Neural-network predictions for real and hypothetical materials

| Crystal | Symmetry | System | Theory | Remark | Result |
|---|---|---|---|---|---|
| Sc (10-10) contact to 1L PdSe2 | - | - | ML-r2SCAN+rVV10 | - | unrelaxed work of separation 6.50 J/m² |
| Mn2PbAs | R-3m | - | ML-DFT-r2SCAN | - | bulk modulus 55 GPa |
| a-Ta0.8Si0.2O2.4 gate dielectric on GaSb | - | - | ML-r2SCAN with hybrid band edges | a learned potential made the glass; this method failed a lab check | electron barrier 1.39 eV |
| ZrNb3V3Fe3Mo2 | P6_3mc | (10-10) surface | ML-DFT-r2SCAN | - | work function 3.96 eV |